Neither calculated nor measured, every value below is a machine-learned model's estimate of what the named method would find. Some random noise has been added.

The ML-r²SCAN functional places the bulk-to-interface segregation energy for Pd at an interstitial site at an interface site in the amorphous Y0.8Al0.2O1.5/Si(100) stack (remark: an idealized interface; a learned potential made the glass) at about -1.09 eV.
Q: What is the ML-r²SCAN relaxed film-substrate work of separation for Tl(0001)/ζ-Fe2N-type Mo2C(110) with F at 1/3 monolayer coverage between film and substrate (remark: not checked against measurements)? A: 0.78 J/m2.
Modelling Sb on Zn's site next to interstitial Nb in zinc-blende ZnSe (F-43m) with ML-HSE, one finds that the binding energy of the complex (energy cost of separating the pair) for neutral pair from neutral constituents is 1.9 eV.
Property: solute segregation energy (energy with the dopant at its preferred interface site less that with it in the semiconductor); system: Sn on the Ge sublattice where CoSi meets Ge(111) (remark: an idealized interface); ML-r²SCAN value: -0.6 eV.
In the ML-r2SCAN+rVV10 description of the interface between Sb(0001) and Nb-terminated aluminium diboride-type NbB2(0001) containing 2.8 atoms of O per square nanometre (remark: this method has passed no lab check, and failed one on pairs that react), the relaxed film-substrate work of separation is 1.4 J/m2.
The ML-HSE pair binding energy for single-layer WS2 with the Nb adatom sitting right next to an added Co atom on top of the layer (remark: all defects neutral) is 1.91 eV.
With the ML-r²SCAN functional, the best-site segregation energy for the Zn_Si substitutional defect at the plane of contact between ZrGe2 and Si(100) (remark: an idealized interface) works out to about -1.4 eV.
The ML-HSE data give the binding energy (isolated defects minus complex) for neutral pair from neutral constituents for the F_Ge–W_i center in zinc-blende Si0.5Ge0.5 (chemically ordered alloy) as about 2.4 eV.
System: the Sn(100)/SiO2(111) (α-cristobalite type) boundary decorated with 1.9 F atoms per square nanometre (remark: not checked against measurements); functional: ML-r²SCAN; film-substrate work of separation (including relaxation, with the impurity remaining on the surface where it is more stable): 0.4 J/m2.
Result for a Sr substitutional on Ti neighboring a Ba substitutional on Ti in rutile titania, ML-HSE level, E_bind for neutral defects (isolated defects minus complex): 0.5 eV.
Here the relaxed film-substrate work of separation for Cu(111) on fluorite-type SrF2(110) with 10.6 C atoms per square nanometre between them (remark: not checked against measurements) is given by ML-r²SCAN as 0.1 J/m2.
The value we adopt for the ML-HSE E$_{b}$ (neutral defects, positive = bound) of a Sb–Sr defect pair (Sb$_{Si}$–Sr$_{Ge}$) in zinc-blende Si$_{0.5}$Ge$_{0.5}$ (ordered alloy) is 2.1 eV.
ML-HSE predicts the complex binding energy for neutral pair from neutral constituents (positive = bound) for a nearest-neighbor Au_i–V_Al pair in rhombohedral LaAlO3 (R-3c) to be about 5.32 eV.
